Estimated by a model fitted to DFT

| Compound | Symmetry | Case | Theory | Migration barrier [eV] |
|---|---|---|---|---|
| WS2 | P6_3/mmc, No. 194 | diffusion of interstitial As, bulk 2H, singly negative | ML-estimated r2SCAN meta-GGA | 0.99 |
| SiC | P6_3mc, No. 186 | diffusion of interstitial Bi, 4H, net charge 0 | ML-HSE06 hybrid DFT | 1.93 |